Provenance: each value below was estimated by a machine-learned model emulating the named method, and none was calculated or measured. Some random noise has been added.

The ML-r2SCAN+rVV10 number for the relaxed work of separation (cost per unit area of detaching the film, with the impurity on the more favourable face) of Pb(001) bonded to Pd<sub>2</sub>Si(10-11) with 4.7 atoms/nm² of C in between (remark: this method has passed no lab check, and failed one on pairs that react) is 1.3 J/m².
At the ML-r²SCAN level, the relaxed interfacial work of separation for Co(0001) bonded to TiC(110) with 2/3 ML of Al in between (remark: not checked against measurements) is 3.63 J/m².
[ML-r²SCAN] The film-substrate work of separation (including relaxation, with the impurity remaining on the surface where it is more stable) for a layer of CoAl(110) on a substrate of ZrSi(111) with 9.0 atoms of B per square nanometre sandwiched between them (remark: not checked against measurements) is 3.6 J/m².
The interfacial work of separation for Al<sub>3</sub>Sc(111) on rock salt-structured TaN(001) with S at a dose of 7.6e14 cm^-2 between them (remark: this method has passed no lab check, and failed one on pairs that react), according to ML-r2SCAN+rVV10, is 1.6 J/m².
Note that the ML-r²SCAN relaxed work of adhesion for the Cd(0001)/CaO(110) stack with 1.2e15 O atoms per square centimetre between the layers (remark: not checked against measurements) is 0.7 J/m².
For the relaxed adhesion energy (work per area to split the interface, minimized over which surface keeps the impurity) of the NiAl(110)/WSi-ended W<sub>5</sub>Si<sub>3</sub>(110) junction incorporating 13.4 N atoms per square nanometre (remark: not checked against measurements), ML-r²SCAN yields 1.29 J/m².
If ML-r²SCAN is used for WSi<sub>2</sub>(001) coated with Ga(010), with 0.20 ML of P at the boundary (remark: not checked against measurements), the resulting relaxed interfacial work of separation is about 1.31 J/m².
The ML-r²SCAN prediction for the work of separation (relaxed, with the impurity staying on whichever surface gives the lower energy) of a layer of Ni(001) on a substrate of LiGaO<sub>2</sub>(010) with 5.6 atoms/nm² of F sandwiched between them (remark: not checked against measurements) is 1.4 J/m².
